Estimates for ideal, clean interfaces

According to estimated r2SCAN+rVV10, Sn(101) [I4_1/amd] grown on Nb3B2(110) [P4/mbm] has a work of separation of 3.31 J/m².